Output of a DFT surrogate for possibly hypothetical materials (not simulated directly)

With ML-DD-r2SCANH with spin-orbit coupling, we obtain for trigonal Be₇MgO₈ [P3m1] an estimated energy band gap of 9.9 eV.